Estimates, from a fitted model

For each compound: ML-estimated band gap [electron volts]; ML-estimated shear modulus [GPa]; ML-estimated mean atomic volume [Å³]; ML-estimated incompressibility [gigapascals]
Na5AlTe4 | 2.7 8 31 21.0
PRhS3 | 1.7 18 20 27.1
Fe<sub>0.93</sub>Zn<sub>0.07</sub>Se | 0.9 19 19.6 34.4
Cu<sub>8</sub>B<sub>5</sub>C<sub>15</sub>F | 2.1 33 11.7 66
Ga<sub>0.01</sub>Mo<sub>0.99</sub>Se<sub>2</sub> | 1.4 33 20 45.2
KRu<sub>2</sub>H<sub>3</sub>O<sub>6</sub> | 1.0 24 11.2 53
V<sub>1.9</sub>Ti<sub>0.1</sub>Ni<sub>0.85</sub>Se<sub>4</sub> | 0.31 38 18.0 81
Mg<sub>2</sub>GaFeTe<sub>5</sub> | 0.9 16 29 36.5